Machine-learning estimates, not calculations

crystal & theory & remark & interface separation energy [J/m^2] \\
\hline
NbP(101) on a Sr$_{2}$NI(0001) substrate & ML-estimated r²SCAN+rVV10 & this method failed a lab check: work of separation & 0.22 \\